Machine-learning estimates, not calculations

The N_S-V_S pair in bulk 2H-MoS2 was studied in ML-HSE06, where its binding energy, neutral complex from neutral partners equals 0.51 eV. The Re_Al-Sr_Al pair in rhombohedral LaAlO3 was studied in ML-predicted HSE06, where its Fermi-level-dependent binding energy at mid-gap equals 0.42 eV. Within estimated HSE06, a single Na interstitial with Ag on the Hf sublattice as its nearest neighbour in ferroelectric orthorhombic HfO2 is found to have a binding energy of the complex formed via Ag_Hf(0) + Na_i(+1) → Ag_Hf–Na_i(+1) of 0.5 eV. A pair made of an interstitial vanadium atom and a substitutional zirconium impurity at the lanthanum site in hexagonal lanthana was studied in ML-HSE, where its E_b for Zr_La• + vanadiumᵢ• -> (Zr_La-vanadiumᵢ)•• (energy released on pairing) equals 0.51 eV. Bromine on the oxygen site adjacent to a vanadium interstitial in anatase TiO₂ in I4₁/amd, tetragonal was studied in surrogate HSE06, where its binding energy Eb for Fermi level at the conduction band minimum (energy cost of separating the pair) equals 0.05 eV. The phosphorus vacancy beside magnesium substituting for gallium in zinc-blende GaP was studied in ML-predicted HSE06, where its binding energy (attraction positive) for Mg_Ga(-1) + v_P(0) → Mg_Ga–v_P(-1) equals 0.8 eV. Within estimated HSE06, a complex of substitutional Ca on the Zn sublattice and a Li interstitial in zinc-blende ZnTe is found to have a binding energy, neutral complex from neutral partners of 0.12 eV. Within estimated HSE06, the first-neighbour pair formed by an interstitial K atom and a single Mg atom replacing Ga in zinc-blende GaAs is found to have a binding energy for E_F pinned at the valence band's top of 0.42 eV. Mg replacing a Zr atom beside a Be atom occupying a Hf site in HfZrO4 in Pc (an ordered alloy) was studied in surrogate HSE06, where its binding energy (positive if they attract) (between neutral defects) equals 1.88 eV. Within ML-estimated HSE06, a complex of Fe on the Ga sublattice and As at a site normally held by Zn at nearest-neighbour separation in InGaZnO4 in P2/m (an ordered alloy) is found to have a charge-neutral pair binding energy of 0.71 eV. C at an O site next to a K atom at an interstitial site in monoclinic Ga2O3 was studied in ML-estimated HSE06, where its defect-pair binding energy for C_O(+2) + K_i(+1) → C_O–K_i(+3) equals -0.51 eV. Within estimated HSE06 hybrid DFT, interstitial O next to interstitial vanadium (V, which isn't a vacancy) in monoclinic ZrO2 in P21/c is found to have a binding energy of the complex (isolated defects minus complex) for O_i^0 + vanadium_i^3+ → (O_i–vanadium_i)^3+ of 0.31 eV. Within surrogate HSE06, a single Ni interstitial directly beside B on the Ge sublattice in germanium is found to have a binding energy for all-neutral constituents of 0.3 eV. A Si vacancy beside Ta on the Ge site in SiGe, ordered as zinc blende (the real alloy is random) was studied in ML-predicted HSE06, where its fixed-charge binding energy for Ta_Ge(+1) + v_Si(-2) → Ta_Ge–v_Si(-1) equals 1.74 eV. Within ML-predicted HSE06, I on N's site next to W on B's site in bulk hexagonal BN is found to have a complex binding energy for total charge +3 of -0.83 eV. Substitutional As on the C sublattice paired with Ga replacing a C atom in diamond was studied in ML-HSE06, where its binding energy of the 0 complex equals -0.26 eV.